Al3Sc(111) deposited on LiTaO3(11−20)
functional: ML-r²SCAN+rVV10 with HSE06 band edges
electron barrier: 0.90 eV

KLiTlVS4 in Fddd
functional: ML-HSE06 hybrid DFT
predicted band gap: 2.39 eV

Fe2Co9Ag in P4/mmm
functional: ML-r2SCAN meta-GGA
plasma frequency: 6.07 eV

SnPtS3 in Ima2
functional: ML-HSE06 hybrid DFT
predicted band gap: 1.27 eV

Si0.875Sn0.125/Al0.125Ga0.875As0.25P0.75 on In0.25Al0.75P(001)
functional: ML-HSE06 with spin–orbit coupling
remark: this method failed a lab check
electron barrier from the first layer into the second: 0.44 eV

LaFe2P6 in Immm
functional: ML-r2SCAN meta-GGA
bulk modulus: 140 GPa

67.6Al2O3–17.6B2O3–14.8MgO glass (mol%)
functional: ML-r²SCAN with HSE06's shift
remark: a learned potential made the glass; this method failed a lab check
predicted Tauc gap: 5.80 eV

Y3CTe2(201) in C2/c
functional: ML-r²SCAN+D4
surface energy: 0.72 J/m2

BaTa2Bi6IrO17 in P-3
functional: ML-HSE06 hybrid DFT
predicted band gap: 1.52 eV

Tm2GaGeO4 in C2/c, V_O (q = 0) defect, O-rich
functional: ML-r2SCAN meta-GGA
formation energy: 5.33 eV

CaPbO3 in Cmcm
functional: ML-r2SCAN meta-GGA
electronic permittivity by r2SCAN: 5.05

In2SnSe(110) in I-42d, from the bulk band edges
functional: ML-HSE06 hybrid DFT
ionization energy: 4.85 eV

HfTa4Nb3GaC7(10-10) in P63/mmc
functional: an ML model of the study of adsorption in HSE06+D4 (starting from r²SCAN's structures)
adsorption energy of O by HSE06+D4: -1.60 eV

Na2AgAlP2 in Ibam
functional: ML-r²SCAN+rVV10
mean electron effective mass: 0.28 m_e

LiTiV2S4 in Cmmm
functional: ML-r2SCAN meta-GGA
bulk modulus: 80 GPa

amorphous W77Zn12Si11 oxide
functional: ML-r²SCAN+rVV10
remark: a learned potential made the glass
formation energy: -2.26 eV/atom

CaSeO4 in I41/a, C on O's site
functional: ML-HSE06 hybrid DFT
remark: further charges may be stable
transition level above valence band (+1/0): 3.54 eV

HfSiS/PdSe2 monolayer junction
functional: ML-r²SCAN+rVV10 with HSE06 band edges
remark: this method failed a lab check
electron barrier: 1.02 eV

Tm2Se2Te(10-1) in C2/m, from the bulk band edges
functional: ML-r2SCAN meta-GGA
remark: 4f levels left out
ionization energy: 5.32 eV

P63/mmc Ta2AlC(0001) on Cmcm BaPdS2(110)
functional: ML-r²SCAN+rVV10 with HSE06 band edges
remark: this method failed a lab check
electron barrier: 0.18 eV

CuAu(101) deposited on YAlO3(100)
functional: ML-r²SCAN+rVV10 with HSE06 band edges
electron barrier: 3.61 eV

Hf0.65La0.21W0.14O0.814N0.814 glass
functional: ML-r2SCAN meta-GGA
remark: a learned potential made the glass
static dielectric constant: 24.3

monolayer SnSe on Al(100)
functional: ML-r²SCAN+rVV10 with HSE06 band edges
remark: this method failed a lab check
electron barrier: 0.70 eV

ZnAl2SnP4 in Cmmm
functional: ML-r2SCAN meta-GGA
shear modulus: 46.8 GPa